Machine-learning estimates, not calculations

Task: estimate the estimated r2SCAN+rVV10 result for the rhombohedral YOF(0001)/rhombohedral Al4C3(0001) interface.
Answer: interfacial work of separation 0.49 J m-2

Q: What does estimated r2SCAN+rVV10 give for the rhombohedral HgIn(01-12)/orthorhombic PbCl2(001) interface (remark: this method failed a lab check: work of separation)?
A: The interfacial work of separation is 0.34 J m-2.

Q: What does estimated r2SCAN+rVV10 give for the cubic C(111)/cubic Li2S(111) interface?
A: The interfacial work of separation is 0.94 J m-2.

Q: What does estimated r2SCAN+rVV10 give for the tetragonal Sn(100)/cubic AlP(110) interface (remark: this method failed a lab check: work of separation)?
A: The interfacial work of separation is 0.72 J m-2.